amorphous Ba58Hf42 oxide was studied in ML-DFT (r2SCAN) (remark: a learned potential made the glass), where its low-frequency dielectric constant equals 15.4.